Predictions of a model fitted to DFT for materials that may not exist (not calculations).

crystal, theory, remark, result
Ba0.5Sr0.5TiO3/SrZrO3 on BaTiO3(001), an ML model of a dielectric-dependent hybrid + spin-orbit coupling, this method failed a lab check, valence-band offset (Ba0.5Sr0.5TiO3 minus SrZrO3) 0.87 eV
BiAl0.75Sc0.25O3/LaAl0.25Sc0.75O3 on SrTiO3(001), an ML model of a dielectric-dependent hybrid + spin-orbit coupling, this method failed a lab check, valence-band offset (BiAl0.75Sc0.25O3 minus LaAl0.25Sc0.75O3) 0.79 eV
β-In0.25Ga1.75O3/β-Al1.5Ga0.5O3 on β-AlIn0.5Ga0.5O3(001), an ML model of a dielectric-dependent hybrid + spin-orbit coupling, this method failed a lab check, valence-band offset (β-In0.25Ga1.75O3 minus β-Al1.5Ga0.5O3) 0.26 eV
interface of Ba0.5Ca0.5Sn0.5Ti0.5O3 with BaTi0.25Ge0.75O3 on AgSbO3(001), an ML model of a dielectric-dependent hybrid + spin-orbit coupling, this method failed a lab check, valence-band offset (Ba0.5Ca0.5Sn0.5Ti0.5O3 minus BaTi0.25Ge0.75O3) -0.48 eV
interface of NaNbO3 with SrTiO3 on PrScO3(001), an ML model of a dielectric-dependent hybrid + spin-orbit coupling, this method failed a lab check, valence-band offset (NaNbO3 minus SrTiO3) -0.13 eV
interface of La0.5Y0.5GaO3 with Ba0.5Ca0.5GeO3 on SrTiO3(001), an ML model of a dielectric-dependent hybrid + spin-orbit coupling, this method failed a lab check, valence-band offset (La0.5Y0.5GaO3 minus Ba0.5Ca0.5GeO3) -0.15 eV
interface of Ba0.5Ca0.5Hf0.25Sn0.75O3 with LaGaO3 on SrTiO3(001), an ML model of a dielectric-dependent hybrid + spin-orbit coupling, this method failed a lab check, valence-band offset (Ba0.5Ca0.5Hf0.25Sn0.75O3 minus LaGaO3) -0.57 eV
interface of Ba0.5Sr0.5ZrO3 with NaSbO3 on KTa0.5Nb0.5O3(001), an ML model of a dielectric-dependent hybrid + spin-orbit coupling, this method failed a lab check, valence-band offset (Ba0.5Sr0.5ZrO3 minus NaSbO3) 0.24 eV
interface of Ba0.5Ca0.5ZrO3 with BaZrO3 on Ba0.5Sr0.5HfO3(001), an ML model of a dielectric-dependent hybrid + spin-orbit coupling, this method failed a lab check, valence-band offset (Ba0.5Ca0.5ZrO3 minus BaZrO3) -0.11 eV
interface of LaAl0.5Lu0.5O3 with Ca0.5Pb0.5SnO3 on SrTiO3(001), an ML model of a dielectric-dependent hybrid + spin-orbit coupling, this method failed a lab check, valence-band offset (LaAl0.5Lu0.5O3 minus Ca0.5Pb0.5SnO3) -0.54 eV
LaAl0.75Sc0.25O3/AgTa0.5Sb0.5O3 on KNbO3(001), an ML model of a dielectric-dependent hybrid + spin-orbit coupling, this method failed a lab check, valence-band offset (LaAl0.75Sc0.25O3 minus AgTa0.5Sb0.5O3) -0.33 eV
interface of NaNbO3 with Ba0.5Sr0.5TiO3 on K0.5Ag0.5NbO3(001), an ML model of a dielectric-dependent hybrid + spin-orbit coupling, this method failed a lab check, valence-band offset (NaNbO3 minus Ba0.5Sr0.5TiO3) -0.23 eV
interface of PbHf0.25Ge0.75O3 with PbTiO3 on Ba0.5Sr0.5TiO3(001), an ML model of a dielectric-dependent hybrid + spin-orbit coupling, this method failed a lab check, valence-band offset (PbHf0.25Ge0.75O3 minus PbTiO3) -0.36 eV
interface of K0.5Na0.5NbO3 with CaZrO3 on LaGaO3(001), an ML model of a dielectric-dependent hybrid + spin-orbit coupling, this method failed a lab check, valence-band offset (K0.5Na0.5NbO3 minus CaZrO3) 0.32 eV
interface of β-Al0.25In0.5Ga1.25O3 with β-AlIn0.25Ga0.75O3 on β-AlGaO3(−201), an ML model of a dielectric-dependent hybrid + spin-orbit coupling, this method failed a lab check, valence-band offset (β-Al0.25In0.5Ga1.25O3 minus β-AlIn0.25Ga0.75O3) 0.46 eV
interface of β-Al0.5In0.5GaO3 with β-(Al0.75Ga0.25)2O3 on β-In0.25Ga1.75O3(010), an ML model of a dielectric-dependent hybrid + spin-orbit coupling, this method failed a lab check, valence-band offset (β-Al0.5In0.5GaO3 minus β-Al1.5Ga0.5O3) 0.32 eV
interface of YScO3 with PbTiO3 on BaTiO3(001), an ML model of a dielectric-dependent hybrid + spin-orbit coupling, this method failed a lab check, valence-band offset (YScO3 minus PbTiO3) -1.12 eV
interface of SrSnO3 with Ba0.5Sr0.5TiO3 on Ba0.5Pb0.5SnO3(001), an ML model of a dielectric-dependent hybrid + spin-orbit coupling, this method failed a lab check, valence-band offset (SrSnO3 minus Ba0.5Sr0.5TiO3) -0.95 eV
interface of KTaO3 with Sr0.5Ca0.5HfO3 on Sr0.5Ca0.5SnO3(001), an ML model of a dielectric-dependent hybrid + spin-orbit coupling, this method failed a lab check, valence-band offset (KTaO3 minus Sr0.5Ca0.5HfO3) 0.29 eV
interface of β-Al0.5In0.5GaO3 with β-(Al0.75Ga0.25)2O3 on β-Al0.25In0.25Ga1.5O3(010), an ML model of a dielectric-dependent hybrid + spin-orbit coupling, this method failed a lab check, valence-band offset (β-Al0.5In0.5GaO3 minus β-Al1.5Ga0.5O3) 0.34 eV
CaSnO3/SrTiO3 on LaSc0.75In0.25O3(001), an ML model of a dielectric-dependent hybrid + spin-orbit coupling, this method failed a lab check, valence-band offset (CaSnO3 minus SrTiO3) -1.06 eV
interface of SrZr0.25Ti0.75O3 with Ba0.5Pb0.5TiO3 on SrHf0.5Sn0.5O3(001), an ML model of a dielectric-dependent hybrid + spin-orbit coupling, this method failed a lab check, valence-band offset (SrZr0.25Ti0.75O3 minus Ba0.5Pb0.5TiO3) -0.66 eV
SrTi0.25Ge0.75O3/LaAl0.75Lu0.25O3 on LaAl0.75Lu0.25O3(001), an ML model of a dielectric-dependent hybrid + spin-orbit coupling, this method failed a lab check, valence-band offset (SrTi0.25Ge0.75O3 minus LaAl0.75Lu0.25O3) -0.22 eV
KTaO3/NaNbO3 on PbTiO3(001), an ML model of a dielectric-dependent hybrid + spin-orbit coupling, this method failed a lab check, valence-band offset (KTaO3 minus NaNbO3) -0.13 eV